Formula, Space group, Case, Functional, Result
orthorhombic C6H7NO3S, Pca21, "neutral carbon vacancy, C-rich", ML-r2SCAN meta-GGA, formation enthalpy 0.33 eV
Ti4Fe3SnHgW, R-3, -, ML-r2SCAN meta-GGA, bulk modulus B0 132 GPa
BaSiCl6, C2/c, (10-1) surface, ML-r2SCAN+rVV10, VBM depth below vacuum 7.72 eV
rhombohedral ordered Mg0.5Zn0.5S, R3m, "sulfur vacancy hopping, ion charge: -2, path: the easiest", ML-r2SCAN on a learned potential's paths, migration barrier 1.22 eV